Moreover, PrAl1.68Si0.32 (praseodymium aluminum silicide) has an ML-estimated electrical resistivity ρ of 12.2 μΩ cm.